cubic TcMo2W (No. 225)
functional: ML-r²SCAN
shear modulus: 131 GPa

O in Au at 700 K
functional: ML-r²SCAN
Gibbs free energy of grain boundary segregation: -0.36 eV

tetragonal PtNiMn2 (No. 139), (1 0 0) face
functional: ML-r²SCAN
workfunction: 4.36 eV

rhombohedral Ga2Po3 (No. 166)
functional: ML-HSE06
predicted bandgap energy: 0.00 eV

trigonal Ru2Fr3Cl9 (No. 143)
functional: ML-r2SCAN+rVV10
predicted bandgap energy: 0.47 eV

tetragonal NiMg14CaO16 (No. 123)
functional: ML-r²SCAN
predicted bandgap energy: 2.98 eV

1L-arsenene supported on Au(111)
functional: ML-r2SCAN+rVV10 with HSE06 band edges
remark: this method failed a lab check
n-type Schottky barrier: 0.71 eV

cubic SnPtRu4Ta2 (No. 227)
functional: ML-HSE06
predicted bandgap energy: 0.00 eV

Ho3NaO5 (P3m1)
functional: ML-r²SCAN
E_f: -3.49 eV atom⁻¹

okayamalite (Ca2SiB2O7)
functional: ML-r²SCAN
ε_∞ (r2SCAN): 3.00

HoHO (P-6m2)
functional: ML-r²SCAN
static dielectric constant ε_0: 13.2

YPtGa5 (P4/mmm), (112) surface
functional: ML-r²SCAN
surface energy per unit area: 0.90 J m-2